{"compound": "amorphous Co88Y6Fe6", "method": "ML-r2SCAN", "remark": "a learned potential made the glass", "formation energy [eV/atom]": 0.05}
{"compound": "glassy germanium-antimony-sulfur (23 at.% Ge, 30 at.% Sb and 47 at.% S)", "method": "ML-r²SCAN+rVV10", "remark": "a learned potential made the glass", "formation energy [eV/atom]": -0.13}